crystal; space group; system; theory; remark; result
Re7CN2; P-6m2; -; ML-r2SCAN meta-GGA; -; bulk modulus 367 GPa
Hf3Ta5C4; R3m; -; ML-r2SCAN meta-GGA; -; plasma frequency 2.88 eV
Ag3Sn5P6; P6_3mc; -; ML-r2SCAN meta-GGA; -; bulk modulus 58 GPa
ScSbSe3 (100) surface; P2_1/m; -; ML-r2SCAN meta-GGA; -; ionization energy 5.36 eV
CuS/Ge(001) contact; -; -; ML-r²SCAN with HSE06 band edges; this method failed a lab check; electron barrier 0.47 eV
Na14Cd2O9; P-3; Dy_Na defect; ML-HSE06 hybrid DFT; "further charges may be stable; 4f levels left out"; transition level above valence band (+1/0) 2.91 eV
HfZrB4H16F4; P-1; -; ML-r²SCAN+rVV10; without LO-TO splitting; highest zone-center phonon 2747 cm⁻¹
GeTiPd2 (112) surface; I4/mmm; -; ML-r2SCAN meta-GGA; -; work function 4.49 eV